Calculated results with some random noise added

Q: What does approximate HSE06 give for the first-neighbour pair formed by the C-on-Si substitution and Hf at a site normally held by Si in β-Si3N4 (remark: some electrons of C_Si–Hf_Si(-4) may be the host's own; C_Si–Hf_Si(-4) may not be converged)?
A: The thermodynamic charge transition level (-3/-4) from the valence band is 5.05 eV.

Q: What does approximate HSE06 give for substitutional Ba on the Hf sublattice paired with a Mg atom occupying a Hf site in monoclinic HfO2 (remark: the host may rearrange around Ba_Hf–Mg_Hf(-2))?
A: The -2/-4 thermodynamic level (from VBM) is 2.39 eV.

Q: What does approximate HSE06 give for a complex of a vacant O site and a H_i interstitial in monoclinic ZrO2 (remark: the atom fills the vacancy)?
A: The +3/+1 thermodynamic level (from VBM) is 2.34 eV.

Q: What does approximate HSE06 give for Mg on B's site in BN (F-43m)?
A: The location of ε(+1/0) above the valence band edge is 0.39 eV.

Q: What does approximate HSE06 give for nitrogen in place of one carbon atom beside arsenic at a carbon site in diamond?
A: The energy of the +1/0 transition above the valence band top is 2.23 eV.

Q: What does approximate HSE06 give for a H_i interstitial beside an extra, interstitial F atom in wurtzite GaN (P63mc) (remark: F_i–H_i(+2) can rearrange into a lower defect; F_i–H_i can rearrange into a lower defect)?
A: The transition level above valence band (+2/+1) is 0.62 eV.

Task: estimate the approximate HSE06 result for the Cl_C-N_i pair in 4H-SiC (remark: Cl_C–N_i(+2) is lower with its parts further apart).
Answer: +2/0 ionization level above the VBM 1.35 eV

Q: What does approximate HSE06 give for substitutional Sc on the Hf sublattice beside Al substituting for Zr in HfZrO4 (Pc) (an ordered alloy) (remark: Al_Zr–Sc_Hf(+2) can rearrange into a lower defect; the host may rearrange around Al_Zr–Sc_Hf(+2); the host may rearrange around Al_Zr–Sc_Hf(0); Al_Zr–Sc_Hf can rearrange into a lower defect)?
A: The +2/0 ionization level above the VBM is 0.34 eV.